Machine-learning estimates for materials that may not exist (not first-principles results)

With ML-DFT-r2SCAN, we obtain for the (110) AlSiSr surface (space group P2_13, no. 198) a directionally averaged tensile surface stress of 0.71 N/m.